A fitted model's guesses for real and hypothetical materials:

cubic Tb4MgPt in F-43m | ML-r2SCAN | shear modulus: 25 GPa